Estimates for ideal, clean interfaces

| Compound | Theory | Remark | Work of separation [J/m²] |
|---|---|---|---|
| Pm-3n Mo3Si(110) deposited on Fm-3m LiI(110) | ML-r2SCAN+rVV10 | this method failed a lab check: work of separation | 1.01 |
| P4/mmm FeNi(100) deposited on P-3m1 Ag2F(10-10) | ML-r2SCAN+rVV10 | - | 2.87 |